Rough figures, taken from calculations and perturbed at random.

Here the binding energy (positive if they attract) (between neutral defects) for N on O's site next to Si on Ga's site in beta-Ga2O3 (C2/m) is given by approximate HSE06 as about 2.6 eV.
The approximate HSE06 data give the binding energy (positive if they attract) (between neutral defects) for a nearest-neighbor C_N–Zn_Al pair in wurtzite aluminium nitride (P63mc, #186) as 1.32 eV.
Based on approximate HSE06, the binding energy (positive if they attract) (between neutral defects) for a nearest-neighbor B_Si–V_O pair in hafnon (hafnium(IV) silicate) is estimated at about 3.70 eV.
System: a nearest-neighbor F_O–Mg_Ga pair in β-gallium sesquioxide (C2/m, #12); functional: approximate HSE06; binding energy (positive if they attract) (between neutral defects): about 3.8 eV.
Going by approximate HSE06, the binding energy (positive if they attract) (between neutral defects) for a nearest-neighbor Mg_Si–O_N pair in β-trisilicon tetranitride (P63/m, #176) (remark: the host may rearrange around O_N(0)) should be 5.44 eV.
For the binding energy (positive if they attract) (between neutral defects) for B on C's site next to B on C's site in 3C-SiC (F-43m), the approximate HSE06 value is 1.1 eV.
Approximate HSE06 predicts the binding energy (positive if they attract) (between neutral defects) for a nearest-neighbor B_Ga–C_N pair in wurtzite gallium mononitride (P63mc, #186) to be about 0.23 eV.
